Compound  Symmetry  System  Functional  Remark  ε(1-/0) − Ev [eV]
TiGe11N16  Pm, #6  N vacancy  ML-r2SCAN with HSE06 band edges  further charges may be stable  2.7
Ag2GeTe2S  Cmc21  Al on Te's site  ML-DD-RSH-CAM  further charges may be stable  0.4
Cu4SnP10  R3m  Si on P's site  ML-r2SCAN with HSE06 band edges  further charges may be stable  0.0
ZnGa2Se2S2  P-421m  Zn vacancy  ML-DD-RSH-CAM  further charges may be stable  1.0
kieserite (MgSO4·H2O)  -  Ni substitutional on Mg  ML-hybrid DFT (HSE06)  further charges may be stable  5.6
Al2GeSe  I-42d  Mn on Al's site  ML-r2SCAN with HSE06 band edges  further charges may be stable  1.0
SrSiO3  C2/c  La on Sr's site  ML-hybrid DFT (HSE06)  further charges may be stable  6.4
Ga8Ba3KAs8  Cc, #9  As vacancy  ML-r2SCAN with HSE06 band edges  further charges may be stable  0.3
In2HgCu2S5  Cm, #8  Sn substitutional on In  ML-r2SCAN with HSE06 band edges  further charges may be stable  0.8
IrBiSe  P2_13, #198  N substitutional on Se  ML-r2SCAN with HSE06 band edges  further charges may be stable  0.7
ordered Mg2.5Zn0.5Sb2  I2_12_12_1, #24  Zn vacancy  ML-DD-RSH-CAM  further charges may be stable  0.0
MgGeSb2  I-42d, #122  Ga substitutional on Ge  ML-r2SCAN+rVV10 with HSE06 band edges  further charges may be stable  0.0